Within ML-r²SCAN, the gadolinium nickel arsenide Gd$_2$Ni$_{12}$As$_7$ [P$\bar{6}$] is found to have a compression modulus of 157 GPa.
the Ca-Y-Ru compound CaYRu$_4$ [F$\bar{4}$3m] was studied in ML-r²SCAN, where its compression modulus equals 155 GPa.
Within ML-r²SCAN, the magnesium iridium copper silicide Mg$_2$IrCuSi$_4$ [Amm2] is found to have a compression modulus of 118 GPa.
Within ML-r²SCAN, Na$_2$SnTeO$_6$ [P2$_1$/c] is found to have a compression modulus of 146 GPa.